# Properties predicted by machine learning (not calculations)

formula  functional  result
InGaAs (In content 50%)–In0.25Al0.75As0.5Sb0.5 heterointerface on a (001) In0.375Al0.625As substrate  ML-HSE06 + SOC  predicted band gap of In0.25Al0.75As0.5Sb0.5 1.3 eV
ZnTe–ZnMgSe (Zn content 81.25%) heterointerface on a (001) GaSb substrate  ML-HSE06 + SOC  predicted band gap of Zn0.8125Mg0.1875Se 1.7 eV
In0.8125Al0.1875As0.625P0.375/In0.1875Al0.3125Ga0.5P on InP(110)  ML-HSE06 + SOC  predicted band gap of In0.1875Al0.3125Ga0.5P 1.3 eV
In0.3125Al0.1875Ga0.5N–In0.1875Al0.0625Ga0.75N heterointerface on a (0001) GaN substrate  ML-HSE06 + SOC  predicted band gap of In0.1875Al0.0625Ga0.75N 2.6 eV
MgS–Zn0.4375Mg0.5625S0.9375Te0.0625 heterointerface on a (110) Ge substrate  ML-HSE06 + SOC  predicted band gap of Zn0.4375Mg0.5625S0.9375Te0.0625 3.1 eV
In0.4375Al0.3125Ga0.25As–InAsP (P content 31.25%) heterointerface on a (001) GaSb substrate  ML-HSE06 + SOC  predicted band gap of InAs0.6875P0.3125 0.47 eV
HgCdSe (Hg content 43.75%)–InAsP (P content 18.75%) heterointerface on a (001) GaAs substrate  ML-HSE06 + SOC  predicted band gap of InAs0.8125P0.1875 0.56 eV
In0.5Ga0.5P0.9375Sb0.0625–Al0.75Ga0.25As0.75P0.25 heterointerface on a (001) GaAs substrate  ML-HSE06 + SOC  predicted band gap of Al0.75Ga0.25As0.75P0.25 1.9 eV
In0.0625Al0.9375As0.8125P0.1875–AlAs heterointerface on a (001) GaAs substrate  ML-HSE06 + SOC  predicted band gap of AlAs 2.0 eV
InAsP (P content 6.25%)–Al0.625Ga0.375As0.4375Sb0.5625 heterointerface on a (110) InAs substrate  ML-HSE06 + SOC  predicted band gap of Al0.625Ga0.375As0.4375Sb0.5625 1.1 eV
AlAsSb (Sb content 87.5%)–AlSb heterointerface on a (001) In0.375Al0.625As substrate  ML-HSE06 + SOC  predicted band gap of AlSb 1.0 eV
Si0.75Ge0.125Sn0.125/In0.25Ga0.75P on Ge(001)  ML-HSE06 + SOC  predicted band gap of In0.25Ga0.75P 1.7 eV
CdSe–MgSSe (Se content 81.25%) heterointerface on a (001) Zn0.375Cd0.625Se substrate  ML-HSE06 + SOC  predicted band gap of MgS0.1875Se0.8125 3.6 eV
InGaAs (In content 75%)–In0.5625Al0.4375As0.8125P0.1875 heterointerface on a (110) GaP substrate  ML-HSE06 + SOC  predicted band gap of In0.5625Al0.4375As0.8125P0.1875 1.0 eV
AlGaAs (Al content 81.25%)–In0.6875Al0.1875Ga0.125P heterointerface on a (110) GaSb substrate  ML-HSE06 + SOC  predicted band gap of In0.6875Al0.1875Ga0.125P 0.8 eV
ZnSe/In0.1875Ga0.8125As on GaAs(001)  ML-HSE06 + SOC  predicted band gap of In0.1875Ga0.8125As 1.0 eV
GaAsP (P content 31.25%)–GaAsSb (Sb content 6.25%) heterointerface on a (001) GaAs substrate  ML-HSE06 + SOC  predicted band gap of GaAs0.9375Sb0.0625 1.1 eV
ZnO–AlGaN (Al content 6.25%) heterointerface on a (10−10) ZnO substrate  ML-HSE06 + SOC  predicted band gap of Al0.0625Ga0.9375N 3.0 eV
In0.375Ga0.625As0.8125P0.1875–Al0.8125Ga0.1875As0.875P0.125 heterointerface on a (001) GaAs substrate  ML-HSE06 + SOC  predicted band gap of Al0.8125Ga0.1875As0.875P0.125 2.0 eV
In0.125Al0.1875Ga0.6875N–InAlN (In content 12.5%) heterointerface on a (0001) ZnO substrate  ML-HSE06 + SOC  predicted band gap of In0.125Al0.875N 4.1 eV
Cd0.25Mg0.75S0.9375Se0.0625–MgS heterointerface on a (110) Ge substrate  ML-HSE06 + SOC  predicted band gap of MgS 4.5 eV
InSb–InAlAs (In content 25%) heterointerface on a (001) In0.375Ga0.625As substrate  ML-HSE06 + SOC  predicted band gap of In0.25Al0.75As 1.9 eV
In0.5625Al0.4375As0.875Sb0.125/In0.6875Al0.0625Ga0.25P on GaSb(001)  ML-HSE06 + SOC  predicted band gap of In0.6875Al0.0625Ga0.25P 0.8 eV
In0.5Ga0.5As0.0625Sb0.9375–InAlAs (In content 43.75%) heterointerface on a (110) InP substrate  ML-HSE06 + SOC  predicted band gap of In0.4375Al0.5625As 1.5 eV